Approximate values from a learned model for materials that may not exist (not first-principles results):

When Sr$_{2}$YCu$_{2}$AgO$_{6}$ in P1, #1 is calculated with ML-r2SCAN + spin-orbit coupling, the spin-orbit-induced spin splitting in the valence band is 0.25 meV.

When Sc$_{2}$B$_{6}$P$_{2}$RuS$_{18}$ in P2$_{1}$, #4 is calculated with ML-r2SCAN+rVV10 shifted to the HSE06 gap, the birefringence at a wavelength of 589 nm is 0.252.

When CsI in Pmn2$_{1}$, #31 is calculated with ML-r2SCAN shifted to the HSE06 gap + spin-orbit coupling, the estimated offset of the absorption onset above the band gap is 0.070 eV.

When ordered Na$_{0.5}$Li$_{0.5}$GaH$_{8}$N$_{4}$ in P$\bar{1}$, #2 is calculated with ML-r2SCAN+rVV10 shifted to the HSE06 gap, the optical birefringence (λ → ∞) is 0.037.

We ran ML-r2SCAN+U on Na6Co4O9Br in Cm and found that its μ_0M_s is 0.020 T.

We ran ML-r2SCAN meta-GGA on Ca$_{2}$IrSi$_{3}$ in Pmma, #51 and found that its T$_{vis}$ of a 10 nm film is 34.5 %.

We ran ML-r2SCAN meta-GGA on TiAu6Al2 in Fmmm and found that its N(E$_{F}$) is 0.288 per eV per atom.

We ran ML-r2SCAN+rVV10 shifted to the HSE06 gap on ordered Cs$_{1.5}$Rb$_{1.5}$Mg$_{0.75}$Zn$_{0.25}$P$_{2}$ in R$\bar{3}$m, #166 and found that its direct optical absorption coefficient α at λ = 589 nm is 0.9 per μm.

We ran ML-r2SCAN meta-GGA on La$_{3}$Ir$_{2}$In$_{3}$ in C2/m, #12 and found that its interband imaginary permittivity ε″ at 1 eV is 34.0.

We ran ML-r2SCAN meta-GGA on Sr2Ca8BiTe4Pt6 in I4/mmm and found that its reflectance at 650 nm is 33.1 %.

When PdGa$_{7}$Rh$_{8}$F$_{48}$ in P$\bar{1}$, #2 is calculated with ML-r2SCAN meta-GGA, the hole DOS effective mass is 13.4 m_0.

When LiZrIrPb in F-43m is calculated with ML-r2SCAN meta-GGA, the bulk modulus of elasticity is 137 GPa.